{"formula": "Pb2Cs2Si2O7", "sg": "P-3m1, #164", "xc": "ML-r²SCAN", "electronic part of the relative permittivity (ε_el)": 3.3}
{"formula": "H-terminated diamond(001)/NbH2 interface", "xc": "ML-r2SCAN with HSE06 band edges", "remark": "this method failed a lab check", "Schottky barrier height for electrons [eV]": 4.9}
{"formula": "AlGaSrSe4", "sg": "P4/nbm, #125", "case": "(110) face, from the bulk band edges", "xc": "ML-HSE", "valence band maximum below the vacuum level [eV]": 4.8}
{"formula": "Tl6SiGeO7", "sg": "P-3m1", "xc": "ML-r²SCAN", "K_0 [GPa]": 22}
{"formula": "Cu2Tl2Pu3AcO16", "sg": "Cmmm, #65", "case": "(100) face, from the bulk band edges", "xc": "ML-HSE", "valence band maximum below the vacuum level [eV]": 6.9}
{"formula": "Pt5Hf2Ge3", "sg": "Cmc2_1, #36", "xc": "ML-r²SCAN", "enthalpy of formation [eV atom⁻¹]": -0.8}
{"formula": "amorphous silicon lanthanum scandium oxide (La/(Si+La+Sc) = 0.16, Sc/(Si+La+Sc) = 0.08)", "xc": "ML-r²SCAN", "remark": "a learned potential made the glass", "per-atom formation energy [eV atom⁻¹]": -3.1}
{"formula": "cubic Rb2SnCl6(110)/hexagonal BaAgP(10-10) heterojunction", "xc": "ML-r2SCAN+rVV10 with HSE06 band edges", "valence band offset (Rb2SnCl6 relative to BaAgP) [eV]": -3.7}